* monoclinic Ag<sub>2</sub>Ge<sub>4</sub>Mg<sub>6</sub>Pt<sub>3</sub>Rh<sub>3</sub> (space group Cm, #8): ML-r2SCAN shear wave velocity 2.3 km s⁻¹
* BaZnIn (space group P63mc): ML-r2SCAN shear wave velocity 1.7 km s⁻¹
* tetragonal AlCo<sub>5</sub>Sc<sub>4</sub> (space group P4/mmm, #123): ML-r2SCAN shear wave velocity 3.6 km s⁻¹
* orthorhombic GaPd<sub>3</sub>S<sub>14</sub>Ti<sub>5</sub> (space group Fmm2, #42): ML-r2SCAN shear wave velocity 2.6 km s⁻¹